{"formula": "Pt₂AuP", "sg": "P4/mmm, no. 123", "xc": "ML-r²SCAN+rVV10", "predicted band gap [eV]": 0.00}
{"formula": "InSb(100) grown on V₆Si₅(010)", "xc": "ML-r²SCAN+rVV10", "remark": "this method failed a lab check", "work of separation [J/m²]": 1.87}
{"formula": "Nb4MgMn", "sg": "P4/mcc", "xc": "ML-r2SCAN meta-GGA", "plasma frequency [eV]": 2.50}
{"formula": "junction between In₀.₉₃₇₅Ga₀.₀₆₂₅As and In₀.₁₈₇₅Al₀.₇₅Ga₀.₀₆₂₅As₀.₅Sb₀.₅ (substrate: InP(001))", "xc": "ML-HSE06 + SOC", "remark": "this method failed a lab check", "hole barrier from the first layer into the second [eV]": -0.02}
{"formula": "a-Si₀.₉₂B₀.₀₈O₀.₂₉₅N₁.₁₁", "xc": "ML-r²SCAN+rVV10", "remark": "a learned potential made the glass", "density [g/cm³]": 2.89}
{"formula": "CaSiO3", "sg": "Pbca", "case": "Ca on Si's site, in the growth that favours it most", "xc": "ML-r²SCAN with HSE06 band edges", "remark": "further charges may be stable", "formation energy with Fermi level in mid gap [eV]": 2.96}
{"formula": "Ag₃Sn₂Si₃P₆", "sg": "I4̄3m, no. 217", "case": "missing P atom", "xc": "ML-r²SCAN with HSE06 band edges", "remark": "further charges may be stable", "transition level above valence band (0/-1) [eV]": 0.01}
{"formula": "RbAcSnS₄", "sg": "P2₁/m, no. 11", "case": "temperature: 300", "xc": "ML-r²SCAN+rVV10", "mean lattice thermal conductivity with one isotope of each element at 300 K by the Boltzmann equation in r2SCAN [W/(m K)]": 0.67}
{"formula": "GaAs0.5625P0.4375/Cd0.6875Mg0.3125S0.75Te0.25 on GaAs(001)", "xc": "ML-HSE06 + SOC", "remark": "this method failed a lab check", "electron barrier from the first layer into the second [eV]": -0.49}
{"formula": "Sc₄InCd₂O", "sg": "I4₁md, no. 109", "xc": "ML-r2SCAN meta-GGA", "plasma frequency [eV]": 2.16}
{"formula": "CaPt₈Nb₂(201̄) surface", "sg": "C2/m, no. 12", "xc": "ML-r2SCAN meta-GGA", "work function [eV]": 4.22}
{"formula": "Zr₂Ag₃Si₅(121) surface", "sg": "Ibam, no. 72", "xc": "ML-r2SCAN meta-GGA", "surface energy [J/m²]": 0.85}
{"formula": "PdNTe", "sg": "Cmc21", "xc": "ML-PBEsol + SOC", "resistivity at 300 K [μΩ cm]": 39.4}
{"formula": "junction between SrHfO₃ and BaTiO₃ (substrate: LSAT(001))", "xc": "an ML model of a dielectric-dependent hybrid + SOC", "remark": "this method failed a lab check", "hole barrier from the first layer into the second [eV]": -0.72}
{"formula": "Ir₂VSn", "sg": "Fm3̄m, no. 225", "xc": "ML-r2SCAN meta-GGA", "plasma frequency [eV]": 3.08}
{"formula": "Ti₃VN₄(100) surface", "sg": "Pm3̄m, no. 221", "xc": "ML-RPBE", "adsorption energy of Cl by RPBE [eV]": -1.30}
{"formula": "Al₃Te₅", "sg": "P2₁/c, no. 14", "case": "Te-site N, in the growth environment that most promotes this defect", "xc": "ML-r²SCAN+rVV10 with HSE06 band edges", "remark": "further charges may be stable", "formation energy with Fermi level in mid gap [eV]": 1.74}
{"formula": "Mg2Cd3Se5", "sg": "I-4m2", "case": "interstitial Se", "xc": "ML-HSE06 hybrid DFT", "remark": "further charges may be stable", "transition level above valence band (+1/0) [eV]": 0.41}
{"formula": "Ni₂Si(001) on a cubic CuI(110) substrate", "xc": "ML-r²SCAN+rVV10 with HSE06 band edges", "remark": "this method failed a lab check", "electron barrier [eV]": 1.74}
{"formula": "junction between GaN and Al₀.₅₆₂₅Ga₀.₄₃₇₅As₀.₁₂₅Sb₀.₈₇₅ (substrate: InP(001))", "xc": "ML-HSE06 + SOC", "remark": "this method failed a lab check", "hole barrier from the first layer into the second [eV]": -1.08}
{"formula": "In0.375Al0.625As0.4375Sb0.5625/GaSb on InAs(001)", "xc": "ML-HSE06 + SOC", "remark": "this method failed a lab check", "electron barrier from the first layer into the second [eV]": -0.12}
{"formula": "SrCa₃Pb₂Sn₂Po₆Te₂", "sg": "Fmmm, no. 69", "xc": "ML-r²SCAN+rVV10", "shear modulus [GPa]": 23.9}
{"formula": "NaMg2GaO4", "sg": "Immm", "xc": "ML-r2SCAN meta-GGA", "mean electron mass [electron masses]": 0.36}
{"formula": "amorphous Si52Al34Sr14 oxide", "xc": "an ML model of a learned potential", "density [g/cm³]": 2.73}